Learned estimates of DFT results (not simulated directly).

Within ML-HSE06+SOC, In0.0625Ga0.9375As/GaAs0.875P0.125 on GaAs(001) (remark: this method failed a lab check) is found to have a barrier height for electrons going from In₀.₀₆₂₅Ga₀.₉₃₇₅As to GaAs₀.₈₇₅P₀.₁₂₅ of 0.15 eV. As8 Be3 Ga1 Si1 Zn3 in No. 43 was studied in ML-DFT (r2SCAN), where its intraband plasma frequency equals 2.70 eV. Al on Zr's site in CaZrTi2O7 in P-1 (in the growth that favours it most) was studied in ML-r2SCAN with HSE06 band edges (remark: further charges may be stable), where its formation energy (EF = Eg/2) equals 0.90 eV. Within ML-HSE06 on a learned potential's paths, I vacancy (V_I) diffusion in Cs3 Cu6 I13 O4 Y4 in No. 51 (ion charge: 2, path: the easiest) is found to have a migration energy of 0.59 eV. Within ML-r2SCAN+rVV10, Ga2 Mn1 S2 Se2 in No. 5 (remark: without LO-TO splitting) is found to have a highest optical phonon frequency at Γ of 337 cm⁻¹. Within ML-DFT (r2SCAN), the (102) surface of LiGe2GaS4 in I-42m is found to have an ionization potential (IP) of 5.35 eV. a film of Hf₃Sc on a-SiO₂ was studied in ML-DFT (r2SCAN) (remark: a learned potential made the glass), where its unrelaxed interfacial separation energy per unit area equals 3.54 J/m^2. Li2 N2 Th1(101̄3) in No. 164 was studied in ML-DFT (r2SCAN), where its surface formation energy equals 0.89 J/m^2.